A fitted model's guesses for materials that may not exist.

ML-HSE06+D3 run on In(TeO4)(OH) (P212121, orthorhombic) finished: estimated bandgap energy = 4.0 eV
ML-HSE run on CdPSbTe (Pmn21, orthorhombic) finished: estimated bandgap energy = 0.9 eV
ML-HSE run on KTl2TiBr6 (Fm-3m, cubic) finished: estimated bandgap energy = 2.6 eV
ML-GW (G0W0@HSE06) run on Cu2HgGeTeSe3 (Cm, monoclinic) finished: estimated bandgap energy = 0.3 eV